ML-r2SCAN+rVV10 with HSE06 band edges gives P63/mmc K3P(0001) on Pbcn YAsO4(010) a valence band offset ΔEv (positive if lower in YAsO₄) of 4.8 eV.

ML-r2SCAN+rVV10 with HSE06 band edges gives a F4̄3m GaSb(110)/I4/mmm BaO₂(001) junction a valence band offset ΔEv (positive if lower in BaO₂) of 1.6 eV.

ML-r2SCAN+rVV10 with HSE06 band edges gives a P4₂/nmc HfO₂(001)/Fd3̄m Ge(111) junction a valence band offset ΔEv (positive if lower in Ge) of -4.6 eV.

ML-r2SCAN+rVV10 with HSE06 band edges predicts that a Cmc2₁ HfGeTe₄(010)/Fm3̄m PoO₂(110) junction has a valence band offset ΔEv (positive if lower in PoO₂) of 1.7 eV.